Rough figures, taken from calculations and perturbed at random

h-BN (space group P63/mmc), C on N's site next to C on N's site
functional: approximate hybrid DFT (HSE06)
double acceptor level (-1/-2) below E_c: 1.52 eV

bixbyite In2O3 (space group Ia-3), F on O's site next to Zn on In's site
functional: approximate hybrid DFT (HSE06)
binding energy E_b for F_O⁺¹ + Zn_In⁰ -> (F_O–Zn_In)⁺¹ (positive if bound): 0.36 eV

monoclinic hafnium dioxide, Cu-Al pair (Cuᵢ–Al_Hf)
functional: approximate hybrid DFT (HSE06)
triple donor level (+3/+2) above E_v: 0.45 eV

rutile germanium oxide, Hᵢ migration, singly positive
functional: approximate DFT (r2SCAN)
[0 0 1] migration barrier: 1.32 eV

3C-SiC (space group F-43m), N on C's site next to a vacancy of Si
functional: approximate hybrid DFT (HSE06)
remark: v_Si can rearrange into a lower defect
binding energy E_b for N_C⁺¹ + v_Si⁻¹ -> (N_C–v_Si)⁰ (positive if bound): 2.24 eV

monoclinic ordered Hf₀.₅Zr₀.₅O₂ (space group #7), Sr-N pair (Sr_Hf–N_O), an ordered alloy
functional: approximate hybrid DFT (HSE06)
binding energy E_b for N_O⁺¹ + Sr_Hf⁻² -> (N_O–Sr_Hf)⁻¹ (positive if bound): 0.75 eV

alpha-quartz SiO2 (space group P3221), C on O's site next to Hf on Si's site
functional: approximate hybrid DFT (HSE06)
remark: C_O–Hf_Si(+4) can rearrange into a lower defect; C_O–Hf_Si(+4) has rearranged away from the named sites; C_O–Hf_Si(+4) may not be converged; C_O–Hf_Si(+3) has rearranged away from the named sites; C_O–Hf_Si(+3) may not be converged; the host may rearrange around C_O–Hf_Si(+3); the host may rearrange around C_O–Hf_Si(+4)
transition level (+4/+3) above E_v: 0.39 eV

tungstenite (tungsten disulphide) (space group #194), vacancy-Cl pair (v_W–Cl_S)
functional: approximate hybrid DFT (HSE06)
remark: Cl_S–v_W(-3) may not be converged; at or just beyond a band edge in HSE06
triple acceptor level (-2/-3) above E_v: 1.93 eV

ZrO2 (space group P42/nmc), F migration by the interstitial mechanism, tetragonal, charge -1
functional: approximate DFT (r2SCAN)
remark: With this defect the whole of the smaller supercell can distort from the tetragonal structure, and fall in r2SCAN by 0.4 eV
barrier to long-range migration in three dimensions: 1.58 eV

zincblende cadmium(II) telluride, Oᵢ migration, doubly negative
functional: approximate hybrid DFT (HSE06)
remark: The lowest form's or the saddle's largest moves, in the smaller cell and then in HSE06, add up to over 0.8 Å, so HSE06's value is less sure
barrier to long-range migration in three dimensions: 1.6 eV

zinc-blende InP (space group F-43m), P on In's site next to Sn on In's site
functional: approximate hybrid DFT (HSE06)
binding energy E_b for P_In⁺² + Sn_In⁺¹ -> (P_In–Sn_In)⁺³ (positive if bound): -0.63 eV

diamond cubic Si (space group Fd-3m), Ge on Si's site next to Pt on Si's site
functional: approximate hybrid DFT (HSE06)
binding energy E_b for neutral pair from neutral constituents (positive if bound): -0.05 eV

α-aluminium oxide, N-Ga pair (N_O–Ga_Al)
functional: approximate hybrid DFT (HSE06)
acceptor level (0/-1) above E_v: 2.63 eV

bcc molybdenum, vacancy-assisted diffusion of substitutional Cr on Mo sites
functional: approximate DFT (r2SCAN)
barrier to long-range migration in three dimensions: 1.01 eV

zinc-blende SiGe (space group F-43m), B on Ge's site next to a vacancy of Ge, an ordered alloy
functional: approximate hybrid DFT (HSE06)
remark: B_Ge–v_Ge(-2) can rearrange into a lower defect; B_Ge–v_Ge(-3) can rearrange into a lower defect; at or just beyond a band edge in HSE06
triple acceptor level (-2/-3) above E_v: 1.01 eV

CuAu-I ordered In₀.₅Ga₀.₅As (space group #115), Zn-C pair (Zn_Ga–C_As), an ordered alloy
functional: approximate hybrid DFT (HSE06)
binding energy E_b for neutral pair from neutral constituents (positive if bound): -0.41 eV

zincblende zinc(II) sulfide, H-vacancy pair (Hᵢ–v_S)
functional: approximate hybrid DFT (HSE06)
binding energy E_b for v_S⁰ + Hᵢ⁺¹ -> (v_S–Hᵢ)⁺¹ (positive if bound): 1.86 eV

wurtzite gallium(III) nitride (space group #186), vacancy-S pair (v_Ga–S_N)
functional: approximate hybrid DFT (HSE06)
remark: S_N–v_Ga can rearrange into a lower defect
binding energy E_b for S_N⁺¹ + v_Ga⁻¹ -> (S_N–v_Ga)⁰ (positive if bound): 2.13 eV

rutile stannic oxide, vacancy-assisted diffusion of substitutional W on Sn sites, doubly negative
functional: approximate DFT (r2SCAN)
[0 0 1] migration barrier: 3.67 eV

monoclinic gallia, Zr-S pair (Zr_Ga–S_O)
functional: approximate hybrid DFT (HSE06)
binding energy E_b for neutral pair from neutral constituents (positive if bound): -1.01 eV

YOF (space group R-3m), Sn migration by the interstitial mechanism, rhombohedral, charge 0
functional: approximate DFT (r2SCAN)
remark: The r2SCAN search in the smaller supercell gave a path whose top lies 0.5 eV above this path's highest saddle in that same cell; In r2SCAN another form that isn't compact lies up to 0.6 eV below the one that the barrier counts from; In r2SCAN the search met a form with two or more host atoms on other elements' sites, 2.4 eV under the path's top; The lowest form's or the saddle's largest moves, in the smaller cell and then in HSE06, add up to over 0.8 Å, so HSE06's value is less sure
energy barrier for migration within the (0 0 1) plane: 0.96 eV

Sc2O3 (space group Ia-3), Ni migration by the interstitial mechanism, bixbyite, charge +2, unpaired electrons: 2
functional: approximate DFT (r2SCAN)
barrier to long-range migration in three dimensions: 1.96 eV

fluorite calcium difluoride, vacancy-Na pair (v_Ca–Na_Ca)
functional: approximate hybrid DFT (HSE06)
remark: the host may rearrange around Na_Ca–v_Ca(0); the host may rearrange around Na_Ca–v_Ca(-1)
acceptor level (0/-1) above E_v: 1.35 eV

rocksalt magnesia, Heᵢ migration, net charge 0
functional: approximate hybrid DFT (HSE06)
barrier to long-range migration in three dimensions: 0.39 eV